# Surrogate-model predictions for known or invented materials (not first-principles results)

LiBeSnSe5 in P212121; ML-r²SCAN+rVV10; hole mass: 2.04 m_e
La0.5Bi0.5Ga0.5Sc0.5O3/La0.5Bi0.5In0.5Lu0.5O3 heterostructure, (001) orientation, at the in-plane lattice constant of BaSn0.25Ti0.75O3; an ML model of a dielectric-dependent hybrid + spin-orbit coupling (remark: this method failed a lab check); electron barrier from the first layer into the second: 0.40 eV
Sn (100)/SrO (001); ML-r²SCAN+rVV10 with HSE06 band edges; electron barrier: 2.02 eV
Ba2Sr2Ga2Sn2Se5S5 in Cm; ML-r²SCAN+rVV10; energy of formation: -1.46 eV/atom
ordered In0.75Al0.25 in P63/mmc, aluminum–indium anti-site defect pair, charge: 0; ML-DFT (r2SCAN); energy to exchange two nearby atoms: 0.09 eV
amorphous In57Ga19Al17Sn7 oxide; ML-DFT (r2SCAN) (remark: a learned potential made the glass); static dielectric constant: 14.0
ThNi2 (10-10) (P6/mmm) contact to HfO2 (110) (Fm-3m), lattice match 2; ML-r²SCAN+rVV10 with HSE06 band edges (remark: this method failed a lab check); electron barrier: 1.62 eV
ML MoSi2N4 supported on MoSi2 (110); ML-r²SCAN+rVV10 with HSE06 band edges (remark: this method failed a lab check); electron barrier: 0.24 eV
interface between Sc and c-BN (110); ML-DFT (r2SCAN); interface energy: 0.25 J/m²
K3Na3Ca3Sn2Ge in P-1; ML-DFT (r2SCAN); hole mass: 1.53 m_e
calcium metaniobate in Pnma, oxygen vacancy migration, ion charge: -2, path: the easiest; ML-HSE06 on a learned potential's paths; migration barrier: 0.81 eV
YCuZnS3 in P21/m, (101) face, from the bulk band edges; ML-DFT (r2SCAN); ionization energy: 5.49 eV